GeSi$_{15}$S$_{32}$ [I$\bar{4}$, No. 82], point defect Al$_{Ge}$ by ML-hybrid DFT (HSE06) (remark: further charges may be stable) -> trap level E$_{t}$ − E$_{v}$ (0/1-) 0.70 eV
strontium indium oxide (SrIn$_{2}$O$_{4}$) [Fddd, No. 70], point defect In$_{Sr}$ by ML-r²SCAN+rVV10 with HSE06 band edges (remark: further charges may be stable) -> trap level E$_{t}$ − E$_{v}$ (0/1-) 2.90 eV
barium copper tantalum telluride (BaCuTaTe$_{4}$) [I222, No. 23], point defect V$_{Ta}$ by ML-hybrid DFT (HSE06) (remark: further charges may be stable) -> trap level E$_{t}$ − E$_{v}$ (0/1-) 0.72 eV
CaSi(BO3)2 [R-3], N on O's site by ML-r²SCAN with HSE06 band edges (remark: further charges may be stable) -> trap level E$_{t}$ − E$_{v}$ (0/1-) 3.49 eV
Ge(SeO$_{3}$)$_{2}$ [P2$_{1}$/c, No. 14], point defect Cl$_{O}$ by ML-r²SCAN with HSE06 band edges (remark: further charges may be stable) -> trap level E$_{t}$ − E$_{v}$ (0/1-) 4.18 eV
BeZnSn2Sb4 [I-4], Zn on Sn's site by ML-r²SCAN with HSE06 band edges (remark: further charges may be stable) -> trap level E$_{t}$ − E$_{v}$ (0/1-) 0.00 eV
InGa$_{4}$As$_{5}$P$_{4}$ [Pmmn, No. 59], point defect P$_{i}$ by ML-r²SCAN+rVV10 with HSE06 band edges (remark: further charges may be stable) -> trap level E$_{t}$ − E$_{v}$ (0/1-) 0.62 eV
NpTeO$_{6}$ [R$\bar{3}$, No. 148], point defect Sn$_{Np}$ by ML-DD-RSH-CAM (remark: further charges may be stable) -> trap level E$_{t}$ − E$_{v}$ (0/1-) 2.57 eV
indium aluminum nitride (InAlN$_{2}$) [I$\bar{4}$2d, No. 122], point defect Mg$_{In}$ by ML-DD-RSH-CAM (remark: further charges may be stable) -> trap level E$_{t}$ − E$_{v}$ (0/1-) 0.78 eV
cadmium zinc oxide (CdZnO$_{2}$) [Pna2$_{1}$, No. 33], point defect F$_{O}$ by ML-hybrid DFT (HSE06) (remark: further charges may be stable) -> trap level E$_{t}$ − E$_{v}$ (0/1-) 2.13 eV
GaAl2P3 [Cc], P on Al's site by ML-hybrid DFT (HSE06) (remark: further charges may be stable) -> trap level E$_{t}$ − E$_{v}$ (0/1-) 2.22 eV
Mg$_{2}$GaPN$_{4}$ [Pmn2$_{1}$, No. 31], point defect Mg$_{Ga}$ by ML-DD-RSH-CAM (remark: further charges may be stable) -> trap level E$_{t}$ − E$_{v}$ (0/1-) 1.10 eV